Machine-learning estimates, not calculations

- YB6 (111) (Pm-3m) deposited on Ba2Nb5O9 (001) (P4/mmm): ML-predicted r2SCAN+rVV10 work of separation 1.01 J m-2
- AgAlSe2 (101) (I-42d) deposited on InAs (100) (F-43m): ML-predicted r2SCAN+rVV10 work of separation 0.76 J m-2